Machine-learning estimates, not calculations

| formula | case | theory | migration barrier [eV] |
|---|---|---|---|
| corundum aluminum(III) oxide | diffusion of interstitial W, +1 charge state | ML-HSE06 | 2.64 |
| zinc blende indium monophosphide | diffusion of interstitial Pt, neutral | ML-estimated r2SCAN | 0.75 |